Values estimated by a neural network (not simulated directly).

Within ML-r2SCAN, the (100) surface of C15H6F4INO [P21] is found to have an ionization energy of 5.7 eV.
The (100) surface of TlGa26As27 [F-43m] was studied in ML-r2SCAN, where its ionization energy equals 5.0 eV.
the Tc2Sn2Ba5O13(021) surface [Cmcm] was studied in ML-r2SCAN, where its ionization energy equals 2.9 eV.
Within ML-r2SCAN+rVV10, a (10-1)-oriented surface of potassium tetrachloromanganate(II) (K2MnCl4) [P21/m] is found to have an ionization energy of 5.6 eV.
Within ML-r2SCAN, the AlBiO3(110) surface [Pmc21] is found to have an ionization energy of 6.3 eV.
Within ML-r2SCAN+U+rVV10, the CoSmNaNO6(001) surface [P21] (remark: 4f levels left out) is found to have an ionization energy of 5.8 eV.
Within ML-r2SCAN+D4, the (001) surface of BiTaON2 [P4/nmm] is found to have an ionization energy of 4.3 eV.
the Li3BSe3(0001) surface [P63/m] was studied in ML-r2SCAN, where its ionization energy equals 5.6 eV.
Within ML-r2SCAN, the (111) surface of Tl7La9O24 [P-1] is found to have an ionization energy of 5.6 eV.
Within ML-r2SCAN+rVV10, the Ra2K2Se3(0001) surface [R-3m] is found to have an ionization energy of 2.7 eV.
the Ti4HgCa3O12(103) surface [P42mc] was studied in ML-r2SCAN, where its ionization energy equals 6.5 eV.
the BaSrSi(100) surface [Pnma] was studied in ML-r2SCAN, where its ionization energy equals 1.9 eV.
The (210) surface of ScYO3 [Pnma] was studied in ML-r2SCAN+rVV10, where its ionization energy equals 6.4 eV.
the Ga2InBiS6(001) surface [C2/c] was studied in ML-r2SCAN+rVV10, where its ionization energy equals 6.2 eV.
Within ML-r2SCAN, the (100) surface of C2HAgN4O2 [P21/c] is found to have an ionization energy of 6.0 eV.
the FeMnF6(100) surface [P21/c] was studied in ML-r2SCAN, where its ionization energy equals 8.1 eV.